| Compound | Method | Remark | Young's modulus of elasticity [GPa] |
|---|---|---|---|
| glassy Hf0.84Na0.16O1.76 | ML-r2SCAN+rVV10 | a learned potential made the glass | 131 |
| amorphous Sn39As22Ga22Ge17 oxide | ML-r2SCAN+rVV10 | a learned potential made the glass | 93 |
| amorphous Si51Al23Mg15Ti11 oxide | ML-r2SCAN+rVV10 | a learned potential made the glass | 87 |
| amorphous Ta80Cr20 oxide | ML-r2SCAN+rVV10 | a learned potential made the glass | 86 |
| glassy W0.56Ge0.04Se0.3S0.1 | ML-r2SCAN+rVV10 | a learned potential made the glass | 88 |
| glassy Si0.07Te0.46S0.47 | ML-r2SCAN+rVV10 | a learned potential made the glass | 16.4 |
| glassy Ta0.65Hf0.28Si0.07O2.33 | ML-r2SCAN+rVV10 | a learned potential made the glass | 99 |
| glassy Si0.18P0.5O0.03H0.29 (2.197 g/cm3) | ML-r2SCAN+rVV10 | a learned potential made the glass | 59 |
| amorphous Te26Co74 | ML-r2SCAN+rVV10 | a learned potential made the glass | 75 |
| glassy Ge0.34As0.06Te0.51S0.09 | ML-r2SCAN+rVV10 | a learned potential made the glass | 23.2 |
| melt-quenched amorphous Zr0.75Nb0.2Ni0.05 | ML-r2SCAN meta-GGA | a learned potential made the glass; the modulus is about 15% above a fully relaxed glass's | 67 |
| amorphous Zr59W18As16Ga7 oxide | ML-r2SCAN+rVV10 | a learned potential made the glass | 89 |
| glassy Bi0.12As0.18Te0.52S0.18 | ML-r2SCAN+rVV10 | a learned potential made the glass | 19.6 |
| melt-quenched amorphous Co0.83B0.17 | ML-r2SCAN meta-GGA | a learned potential made the glass; the modulus is about 15% above a fully relaxed glass's | 171 |
| amorphous C77H17Te6 at 2.152 g/cm³ | ML-r2SCAN+rVV10 | a learned potential made the glass | 191 |
| amorphous Se38S62 | ML-r2SCAN+rVV10 | a learned potential made the glass | 10.6 |
| glassy Ti0.29Si0.23Te0.37Se0.11 | ML-r2SCAN+rVV10 | a learned potential made the glass | 38.9 |
| glassy B0.87Sc0.13O1.5 | ML-r2SCAN+rVV10 | a learned potential made the glass | 44.8 |
| glassy La0.43Hf0.38Ta0.19O1.88 | ML-r2SCAN+rVV10 | a learned potential made the glass | 102 |
| glassy Al0.42Si0.33Ge0.25O1.79 | ML-r2SCAN+rVV10 | a learned potential made the glass | 81 |
| glassy Hf0.51Mg0.29Zr0.2O1.71 | ML-r2SCAN+rVV10 | a learned potential made the glass | 142 |
| glassy Zn0.06Ca0.05Si0.09S0.8 | ML-r2SCAN+rVV10 | a learned potential made the glass | 14.1 |
| melt-quenched amorphous Fe0.47Y0.24B0.17P0.12 | ML-r2SCAN meta-GGA | a learned potential made the glass; the modulus is about 15% above a fully relaxed glass's | 100 |
| glassy Hf0.95Ba0.05O1.95 | ML-r2SCAN+rVV10 | a learned potential made the glass | 140 |